Machine-learning estimates, not calculations

estimated r2SCAN+rVV10 predicts that the NaRhO2(0001) (R-3m)/SrP(10-10) (P-62m) interface has a separation work of 0.59 J m⁻².
estimated r2SCAN+rVV10 gives the NdHg(111) (Pm-3m)/SiO2(10-10) (P3221) interface (remark: this method failed a lab check: work of separation) a separation work of 2.86 J m⁻².
estimated r2SCAN+rVV10 predicts that the CaTi2O4(010) (Cmcm)/YZn(100) (Pm-3m) interface has a separation work of 2.45 J m⁻².
estimated r2SCAN+rVV10 gives the BN(110) (F-43m)/Si(110) (Fd-3m) interface a separation work of 1.34 J m⁻².
estimated r2SCAN+rVV10 gives the YCu5(0001) (P6/mmm)/ScS(100) (Fm-3m) interface a separation work of 1.45 J m⁻².
estimated r2SCAN+rVV10 predicts that the LiNbO2(0001) (P63/mmc)/BaMgF4(010) (Cmc21) interface has a separation work of 0.71 J m⁻².
estimated r2SCAN+rVV10 gives the Re(10-11) (P63/mmc)/Ar(110) (Fm-3m) interface (remark: this method failed a lab check: work of separation) a separation work of 0.1 J m⁻².
estimated r2SCAN+rVV10 predicts that the LaMg(111) (Pm-3m)/GaP(110) (F-43m) interface (remark: this method failed a lab check: work of separation) has a separation work of 1.92 J m⁻².
estimated r2SCAN+rVV10 gives the As(0001) (R-3m)/AuSn4(001) (Ccce) interface a separation work of 0.53 J m⁻².
estimated r2SCAN+rVV10 predicts that Al(001) on TiSi-ended Ti5Si3(0001) (Mn5Si3 structure) (remark: this method has passed no lab check, and failed one on pairs that react) has an ideal work of separation (W_sep) of 2.42 J m⁻².
estimated r2SCAN+rVV10 predicts that the YAg(110) (Pm-3m)/VNi3(101) (I4/mmm) interface has a separation work of 3.61 J m⁻².
estimated r2SCAN+rVV10 gives the SrGa4(101) (I4/mmm)/Ag2BaGeS4(110) (I-42m) interface (remark: this method failed a lab check: work of separation) a separation work of 1.54 J m⁻².
estimated r2SCAN+rVV10 predicts that C2/m Ta2Te3(20-1) on Fm-3m ThO2(111) (remark: this method failed a lab check: work of separation) has a separation work of 0.45 J m⁻².
estimated r2SCAN+rVV10 predicts that the Nb3Sn(110) (Pm-3n)/RbAlF4(001) (P4/mbm) interface (remark: this method failed a lab check: work of separation) has a separation work of 0.21 J m⁻².
estimated r2SCAN+rVV10 predicts that I4/mcm Ni2B(101) on I4/mcm TlSe(211) (remark: this method failed a lab check: work of separation) has a separation work of 2.07 J m⁻².
estimated r2SCAN+rVV10 gives the NdTe(100) (Fm-3m)/LaSb(100) (Fm-3m) interface a separation work of 1.41 J m⁻².
estimated r2SCAN+rVV10 gives the In(001) (I4/mmm)/IrSi(101) (Pnma) interface a separation work of 1.91 J m⁻².
estimated r2SCAN+rVV10 gives the CoB(110) (Pnma)/ZrS2(0001) (P-3m1) interface (remark: this method failed a lab check: work of separation) a separation work of 1.1 J m⁻².
estimated r2SCAN+rVV10 gives the BiGaO3(001) (Pcca)/BeAl2O4(101) (Pnma) interface a separation work of 2 J m⁻².
estimated r2SCAN+rVV10 gives the ZrB2(10-11) (P6/mmm)/CoGe(001) (C2/m) interface a separation work of 3.88 J m⁻².
estimated r2SCAN+rVV10 predicts that the FeP2(001) (Pnnm)/CaMg2As2(0001) (P-3m1) interface has a separation work of 1.47 J m⁻².
estimated r2SCAN+rVV10 gives I4/m Nb5Se4(100) on P63/mmc MnBi(10-10) a separation work of 0.79 J m⁻².
estimated r2SCAN+rVV10 gives the Zn(0001) (P63/mmc)/BaBiO3(10-1) (C2/m) interface (remark: this method failed a lab check: work of separation) a separation work of 1.57 J m⁻².
estimated r2SCAN+rVV10 predicts that the Pt2B(0001) (P63/mmc)/BaTe(100) (Fm-3m) interface (remark: this method failed a lab check: work of separation) has a separation work of 1.45 J m⁻².
estimated r2SCAN+rVV10 gives the Sc3InN(111) (Pm-3m)/CoSi(111) (P213) interface a separation work of 4.2 J m⁻².
estimated r2SCAN+rVV10 predicts that Pm-3m PrCd(110) on Cmcm TaB(010) has a separation work of 3.47 J m⁻².
estimated r2SCAN+rVV10 gives the Au(100) (Fm-3m)/Zr3Al3C5(0001) (P63/mmc) interface a separation work of 3.07 J m⁻².
estimated r2SCAN+rVV10 gives Au(001)/Li2O(111) (antifluorite structure) (remark: this method failed a lab check: a work of adhesion's change between two substrates) an ideal work of separation (W_sep) of 0.76 J m⁻².
estimated r2SCAN+rVV10 gives the SiC(100) (F-43m)/CsAgO(110) (I4/m) interface a separation work of 0.86 J m⁻².
estimated r2SCAN+rVV10 gives the TiO(20-1) (C2/m)/MoGe2(001) (Pnma) interface a separation work of 2.71 J m⁻².
estimated r2SCAN+rVV10 gives the ZnTe(110) (F-43m)/AgGaSe2(101) (I-42d) interface a separation work of 0.28 J m⁻².
estimated r2SCAN+rVV10 gives P21/m Nb2Se3(10-1) on Pm-3n V3Sb(100) a separation work of 1.85 J m⁻².